Approximate values from a learned model for real and hypothetical materials (not simulated directly)

Crystal; Symmetry; Theory; Result
NaCaScGeO5; Cmme; ML-r2SCAN; mean linear thermal expansion at 300 K 11.4 ppm/K
InBiTe2Se2; Pa-3; ML-r2SCAN+rVV10, quasi-harmonic to first order; mean linear thermal expansion at 300 K by r2SCAN 12.8 10⁻⁶/K